Estimates, from a fitted model

# ML-estimated static dielectric constant ε_s; ML-estimated energy of formation [eV/atom]; ML-estimated Young's modulus [GPa]; ML-estimated Debye temperature [K]; ML-estimated band gap [eV]
Ba2Yb0.6Bi0.4NbCe0.018O6.04: 50 -3.18 166 373 3.27
K5AlO4: 9 -2.01 42.7 319 3.69
K3WS3BrO: 6.3 -1.50 19.9 165 3.23
K5NiF7: 5.6 -2.81 52 351 5.38
CaCo0.9016Zn0.0184Al0.16Si1.92O6 (C2/c): 8 -2.95 163 612 3.93
IrO6ScTa: 25 -2.55 210 438 1.26
Sr3InNb3O12: 36 -3.01 163 432 3.97
KVNiO4: 7.8 -2.11 84 403 2.08
NaNbS3: 23 -1.14 46.7 261 1.38
Mg4EuB3O10: 9 -3.07 180 601 3.44
ZrNiO3: 16 -2.72 231 559 3.57
triclinic CdCo2(AsS4)2 (P-1, no. 2): 11 -0.34 54 265 1.56
AlBiTe2O7: 23 -1.68 85 302 3.60
SmTiNbO6: 34 -3.35 176 475 3.54
Pb0.54Sn0.46Se: 220 -0.46 66 185 0.15
NiMo0.97S0.03O4: 9 -1.76 132 435 1.92
Co0.7Fe0.3Sc2S4: 15 -1.66 90 372 1.27
gadolinium titanium niobate (GdTiNbO6): 31 -3.34 172 473 3.77
cubic Mn3AsIO4 (P2_13, no. 198): 10 -1.61 62 283 3.16
IOY: 11 -3.02 57 223 4.64
CaLaFeO4: 27 -2.96 167 465 2.48
Ti0.25V0.0075Zr0.2425Hf0.25Sn0.25O2: 28 -3.16 201 489 3.59
cubic Y0.1Hf0.9O1.943 (Fm-3m, no. 225): 30 -3.85 243 450 5.69
Sm2Nb2O7Cl2: 18 -3.19 115 362 3.70